Calculated results with some random noise added

Within approximate HSE06, the Ta_Hf-H_i complex in monoclinic HfO2 is found to have a binding energy for Ta_Hf(+1) + H_i(+1) → Ta_Hf–H_i(+2) of -0.25 eV.
Within approximate r2SCAN, the B interstitial in the +3 charge state in ZrO2 (space group P21/c) (monoclinic) is found to have a migration barrier (along [0 0 1]) of 0.45 eV.